Predictions of a model fitted to DFT for real and hypothetical materials

ML-HSE06 + SOC run on Zn0.125Cd0.875Se0.625Te0.375/Hg0.3125Cd0.6875Se0.125Te0.875 interface (substrate: CdTe(001)) (remark: this method failed a lab check) finished: electron barrier from the first layer into the second = -0.1 eV
ML-r2SCAN+rVV10 with HSE06 band edges run on W(110) on Bi2O3(−101) (bismite structure) finished: electron barrier = 1.3 eV